# Approximate values from a learned model

Compound  Space group  Method  Energy width ΔE of the hyperbolic window [eV]
NbScNiZn  P4mm  ML-DFT (r2SCAN)  0.000
Nb₂ZnIn₃  Cmmm  ML-DFT (r2SCAN)  0.000
Ta4RhPt3  P-31m  ML-DFT (r2SCAN)  0.000
Sc₄VSn₅  P4/mmm  ML-DFT (r2SCAN)  0.000